Properties predicted by machine learning for known or invented materials:

rhombohedral CaZr(SO₄)₃ (#161) by ML-r2SCAN shifted to the HSE06 gap => birefringence at 589 nm 0.005
monoclinic KHgSbS₃ (#15) by ML-r2SCAN+rVV10 shifted to the HSE06 gap => birefringence at 589 nm 0.23
monoclinic YSb₁₅O₂₄ (#6) by ML-r2SCAN shifted to the HSE06 gap + SOC => birefringence at 589 nm 0.07
triclinic Ag(C₂H₆N₂S)(CN) (#2) by ML-r2SCAN+rVV10 shifted to the HSE06 gap => birefringence at 589 nm 0.3
monoclinic BrAsO₄ (#15) by ML-r2SCAN shifted to the HSE06 gap => birefringence at 589 nm 0.3
RbAgNaCl6 (C2) by ML-r2SCAN+rVV10 shifted to the HSE06 gap => birefringence at 589 nm 0.6
monoclinic C₁₂H₁₄N₂O₄ (#15) by ML-r2SCAN+rVV10 shifted to the HSE06 gap => birefringence at 589 nm 0.3
tetragonal Ca₂VO₄ (#139) by ML-r2SCAN+U shifted to the HSE06 gap => birefringence at 589 nm 0.11
In3O2F5 (Pnma) by ML-r2SCAN shifted to the HSE06 gap + SOC => birefringence at 589 nm 0.04
tetragonal CuZnAuI₄ (#82) by ML-r2SCAN+rVV10 shifted to the HSE06 gap => birefringence at 589 nm 0.025
monoclinic AsB₃ (#8) by ML-r2SCAN+rVV10 shifted to the HSE06 gap => birefringence at 589 nm 0.20
monoclinic Cs₅SiO₄(OH) (#12) by ML-r2SCAN shifted to the HSE06 gap => birefringence at 589 nm 0.014
orthorhombic SrGa₄Te₇ (#31) by ML-r2SCAN+rVV10 shifted to the HSE06 gap => birefringence at 589 nm 0.3
monoclinic C₃H₅Ti₂O₄PZn (#14) by ML-r2SCAN+rVV10 shifted to the HSE06 gap => birefringence at 589 nm 0.21
orthorhombic BaAs₂Se₄ (#43) by ML-r2SCAN+rVV10 shifted to the HSE06 gap => birefringence at 589 nm 0.5
trigonal Tl₂Fe₂Sb₂O₇ (#164) by ML-r2SCAN shifted to the HSE06 gap => birefringence at 589 nm 0.06
orthorhombic NaCoNbO₄ (#62) by ML-r2SCAN+U shifted to the HSE06 gap => birefringence at 589 nm 0.05
triclinic C₂₄H₁₈BrCo₂KBa₈ (#2) by ML-r2SCAN+rVV10 shifted to the HSE06 gap => birefringence at 589 nm 0.16
tetragonal TaNbO₅ (#85) by ML-r2SCAN shifted to the HSE06 gap => birefringence at 589 nm 0.12
CrNpO6 (C2) by ML-r2SCAN+rVV10 shifted to the HSE06 gap => birefringence at 589 nm 0.16
monoclinic Sc₃Cr₉O₂₂F₂ (#6) by ML-r2SCAN+U shifted to the HSE06 gap => birefringence at 589 nm 0.6
Cs2K3In15Te26 (P-1) by ML-r2SCAN shifted to the HSE06 gap => birefringence at 589 nm 0.3
triclinic C₈H₁₁N₃O₄Ni (#2) by ML-r2SCAN+rVV10 shifted to the HSE06 gap => birefringence at 589 nm 0.3
monoclinic MgGa₈Sn₂Te₁₅ (#5) by ML-r2SCAN+rVV10 shifted to the HSE06 gap => birefringence at 589 nm 0.3
monoclinic Ba₂Sn₃S₈ (#12) by ML-r2SCAN+rVV10 shifted to the HSE06 gap => birefringence at 589 nm 0.10
monoclinic Li₂Ba₃V₂O₇F₄ (#8) by ML-r2SCAN shifted to the HSE06 gap => birefringence at 589 nm 0.09
monoclinic NaSmInAuO₅ (#11) by ML-r2SCAN shifted to the HSE06 gap => birefringence at 589 nm 0.3
orthorhombic Ca₂PbTe₃ (#71) by ML-r2SCAN shifted to the HSE06 gap + SOC => birefringence at 589 nm 1.1
trigonal LiGeGaF₆ (#149) by ML-r2SCAN shifted to the HSE06 gap + SOC => birefringence at 589 nm 0.006
YTa3O9 (P21/c) by ML-r2SCAN shifted to the HSE06 gap => birefringence at 589 nm 0.09
SrBeSnF6 (R-3m) by ML-r2SCAN shifted to the HSE06 gap => birefringence at 589 nm 0.03
Rb4PbMnO6 (C2) by ML-r2SCAN shifted to the HSE06 gap => birefringence at 589 nm 0.18